Output of a DFT surrogate for materials that may not exist (not calculations)

When AgScSe2(0001) (P-3m1) covered by ScNi2(111) (Fd-3m) is calculated with ML-r²SCAN+rVV10 with HSE06 band edges (remark: this method failed a lab check), the barrier height ΦBn is 0.2 eV.
We ran ML-r²SCAN+rVV10 with HSE06 band edges on BaHI(001) (P4/nmm) covered by NdSe(100) (Fm-3m) (remark: this method failed a lab check; 4f levels left out) and found that its barrier height ΦBn is 0.3 eV.
When MgS(100) (Fm-3m) covered by NbIr(101) (P4/mmm) is calculated with ML-r²SCAN+rVV10 with HSE06 band edges (remark: this method failed a lab check), the barrier height ΦBn is 0.8 eV.
When Pm-3m ZrRh3(100) on Pcca BiGaO3(001) is calculated with ML-r²SCAN+rVV10 with HSE06 band edges (remark: this method failed a lab check), the barrier height ΦBn is 0.8 eV.
We ran ML-r²SCAN+rVV10 with HSE06 band edges on Sr2PdO3(001) (Immm) covered by TiW(100) (Fd-3m) [bcc (100)] (remark: this method failed a lab check) and found that its barrier height ΦBn is 0.5 eV.
When RbDyS2(0001) (R-3m) covered by Ta(111) (Im-3m) is calculated with ML-r²SCAN+rVV10 with HSE06 band edges (remark: this method failed a lab check; 4f levels left out), the barrier height ΦBn is 3.0 eV.
We ran ML-r²SCAN+rVV10 with HSE06 band edges on Fm-3m ZrC(100) on I4/mmm Ba4As2O(001) (remark: this method failed a lab check) and found that its barrier height ΦBn is 0.6 eV.
When Ba3SiO5(001) (I4/mcm) covered by TaP(001) (I4_1md) is calculated with ML-r²SCAN+rVV10 with HSE06 band edges (remark: this method failed a lab check), the barrier height ΦBn is 2.4 eV.
We ran ML-r²SCAN+rVV10 with HSE06 band edges on K3P(10-10) (P6_3/mmc) covered by CoAl(110) (Pm-3m) (remark: this method failed a lab check) and found that its barrier height ΦBn is 0.5 eV.
When PbCl2(100) (Pnma) covered by MoSi2(101) (I4/mmm) is calculated with ML-r²SCAN+rVV10 with HSE06 band edges (remark: this method failed a lab check), the barrier height ΦBn is 1.5 eV.
We ran ML-r²SCAN+rVV10 with HSE06 band edges on P-6m2 MoP(10-10) on R-3m Sr3P2O8(0001) (remark: this method failed a lab check) and found that its barrier height ΦBn is 5.6 eV.
When Fm-3m NbN(100) on I-42d CaSiN2(110) is calculated with ML-r²SCAN+rVV10 with HSE06 band edges (remark: this method failed a lab check), the barrier height ΦBn is 2.5 eV.
We ran ML-r²SCAN+rVV10 with HSE06 band edges on Gd3GaO6(110) (Cmc2_1) covered by Cr(111) (Im-3m) (remark: this method failed a lab check; 4f levels left out) and found that its barrier height ΦBn is 1.5 eV.
When P21/c MoO2(10-1) on Fm-3m NaF(100) is calculated with ML-r²SCAN+rVV10 with HSE06 band edges (remark: this method failed a lab check), the barrier height ΦBn is 4.7 eV.
When SrTa4O11(11-20) (P6_322) covered by ScPt3(100) (Pm-3m) is calculated with ML-r²SCAN+rVV10 with HSE06 band edges (remark: this method failed a lab check), the barrier height ΦBn is 1.3 eV.
When I4/mmm TiAl3(001) on P-3m1 SrMg2As2(0001) is calculated with ML-r²SCAN+rVV10 with HSE06 band edges (remark: this method failed a lab check), the barrier height ΦBn is 0.5 eV.